Surrogate-model predictions

* Ca$_4$Bi$_2$O(001) [I4/mmm]/KCl(100) [Fm$\bar{3}$m] stack: ML-predicted r2SCAN+rVV10 interface separation energy 0.3 J/m^2
* Pd$_2$B(110) [Pnnm]/KAgO(101) [I4/mmm] stack: ML-predicted r2SCAN+rVV10 (remark: this method failed a lab check: work of separation) interface separation energy 1.4 J/m^2
* ErMg(110) [Pm$\bar{3}$m]/CaSnF$_6$(01$\bar{1}$2) [R$\bar{3}$] stack: ML-predicted r2SCAN+rVV10 (remark: this method failed a lab check: work of separation) interface separation energy 3.8 J/m^2
* Pt$_6$Si$_5$(001) [P2$_1$/m]/GeSb$_2$Te$_4$(0001) [R$\bar{3}$m] stack: ML-predicted r2SCAN+rVV10 (remark: this method failed a lab check: work of separation) interface separation energy 1.2 J/m^2
* TaSb$_2$(20$\bar{1}$) [C2/m]/Cu$_3$VS$_4$(110) [P$\bar{4}$3m] stack: ML-predicted r2SCAN+rVV10 (remark: this method failed a lab check: work of separation) interface separation energy 0.8 J/m^2
* Zr$_3$AlN(010) [Cmcm]/TlCl(110) [Pm$\bar{3}$m] stack: ML-predicted r2SCAN+rVV10 (remark: this method failed a lab check: work of separation) interface separation energy 1.7 J/m^2
* Hf(0001)/α-cristobalite-type SiO$_2$(001): ML-predicted r2SCAN+rVV10 (remark: this method failed a lab check: a work of adhesion's change between two substrates) work of interfacial separation per unit area 3.1 J/m^2
* Hf$_3$AlN(021) [Cmcm]/Ac(110) [Fm$\bar{3}$m] stack: ML-predicted r2SCAN+rVV10 interface separation energy 2.1 J/m^2
* Sn(110) [I4$_1$/amd]/HoTe(100) [Fm$\bar{3}$m] stack: ML-predicted r2SCAN+rVV10 interface separation energy 1.2 J/m^2
* Ni$_2$Si(001) [Pnma]/CoSi$_2$(111) [Fm$\bar{3}$m] stack: ML-predicted r2SCAN+rVV10 interface separation energy 3.2 J/m^2
* HfSi(210) [Pnma]/Au(100) [Fm$\bar{3}$m] stack: ML-predicted r2SCAN+rVV10 interface separation energy 2.8 J/m^2
* NbFeSb(100) [F$\bar{4}$3m]/BaZrO$_3$(100) [Pm$\bar{3}$m] stack: ML-predicted r2SCAN+rVV10 interface separation energy 1.5 J/m^2
* Fe(110) [Im$\bar{3}$m]/KZnF$_3$(110) [Pm$\bar{3}$m] stack: ML-predicted r2SCAN+rVV10 (remark: this method failed a lab check: work of separation) interface separation energy 1.1 J/m^2
* Pm-3m Ba3SnO(110) on Pm-3m TmMg(110): ML-predicted r2SCAN+rVV10 interface separation energy 1 J/m^2
* YNi$_2$(110) [Fd$\bar{3}$m]/BaZrO$_3$(110) [Pm$\bar{3}$m] stack: ML-predicted r2SCAN+rVV10 (remark: this method failed a lab check: work of separation) interface separation energy 1.8 J/m^2
* V$_3$S(110) [I$\bar{4}$2m]/BaAg$_2$(011) [Imma] stack: ML-predicted r2SCAN+rVV10 interface separation energy 1.4 J/m^2